Estimates, from a fitted model

For each compound: ML-estimated band gap [eV]; ML-estimated average atomic volume [Å^3]; ML-estimated melting point T_m [K]; ML-estimated bulk modulus [gigapascals]
GdGeRbSe4 2.4 30 1208 23.0
Sr0.96Cu0.04Zn2N2 1.5 13.6 1602 116
LiNiP0.6Ta0.4O4 4.1 10.2 1612 112
InP0.92Sb0.08 1.2 26 1204 67
Ga2N6Zr3 2.3 12.4 1947 188
AsCaOSm 1.8 21 2126 80
Cd0.01Zn0.99Sc2Se4 1.4 24 1635 71
TbBrCl2 5.5 28 944 25.9
NaO7Se2V 2.7 13.7 820 35.0
BaGe4S6Se4Sr 2.6 26 1053 30.0
Br2Ga3Ge3 1.4 25 775 30.4
Mg0.39Mn0.61S 2.8 18.1 1666 68
Li0.6Cs0.4H6IO7 (P63mc) 4.1 10.9 499 22.0
CeO4Ti 2.9 12.3 2086 190
Mn0.9Sr0.1CuSeF 2.3 16.4 1234 68
Sr3.25Ba0.75TiRuO8 0.9 13.7 1981 138